Surrogate-model predictions

{"formula": "cubic GaAs", "case": "interstitial Li next to interstitial N", "xc": "ML-predicted HSE06", "binding energy (positive if they attract) (Fermi level at the valence band's top) [eV]": 0.09}
{"formula": "zinc-blende ZnSe", "case": "Be_Zn-Li_Zn pair", "xc": "ML-estimated HSE06", "binding energy for Be_Zn(0) + Li_Zn(-1) → Be_Zn–Li_Zn(-1) [eV]": 0.04}